- Ag(100)–1L-MoSi<sub>2</sub>N<sub>4</sub> interface: ML-r2SCAN+rVV10 with HSE06 band edges (remark: this method failed a lab check) electron barrier height 0.09 eV
- TlNbSe<sub>3</sub> (P2<sub>1</sub>2<sub>1</sub>2<sub>1</sub>): ML-HSE06 with spin-orbit coupling where it matters, averaged at 300 K, over all directions avg. m<sub>h</sub>* at the HSE06 level 0.68 m0
- non-crystalline Y<sub>60</sub>Ta<sub>23</sub>Si<sub>17</sub> (at.%): ML-r2SCAN (remark: a learned potential made the glass; the modulus is about 15% above a fully relaxed glass's) elastic modulus 63 GPa
- YLa<sub>2</sub>In<sub>3</sub>Se<sub>6</sub> (C2/m), Se monovacancy: ML-HSE06 (remark: further charges may be stable) (+/0) charge transition level above the VBM 0.51 eV
- Sr<sub>2</sub>IrTaO<sub>6</sub> (Fm-3m): ML-r2SCAN (remark: without LO-TO splitting) top zone-centre optical mode 872 cm-1
- Cr(110)–1L-Sb<sub>2</sub>Te<sub>3</sub> interface: ML-r2SCAN+rVV10 unrelaxed interfacial cleavage energy 3.34 J/m2
- CuCrTiO<sub>4</sub> (P2<sub>1</sub>): ML-HSE06 predicted bandgap energy 2.25 eV
- Ba<sub>8</sub>Zn<sub>3</sub>Au (R-3m): ML-r2SCAN+rVV10 shear modulus G 6.4 GPa
- Nd<sub>2</sub>GeO<sub>4</sub>(CO<sub>3</sub>) (P-1): ML-r2SCAN valence-band hole effective mass 5.2 m0
- (H<sub>3</sub>O)HgCl<sub>3</sub>(001) slab (Pnma), from the bulk band edges: ML-HSE06 valence band maximum below the vacuum level 7.88 eV
- amorphous B45Ni44Si11: ML-r2SCAN (remark: a learned potential made the glass) mass density 6.38 g/cm3
- SrHfO<sub>3</sub>/AgNbO<sub>3</sub>, (001) orientation, at the in-plane lattice constant of YInO<sub>3</sub>: an ML model of a dielectric-dependent hybrid+SOC (remark: this method failed a lab check) valence band step from the second layer to the first layer -1.28 eV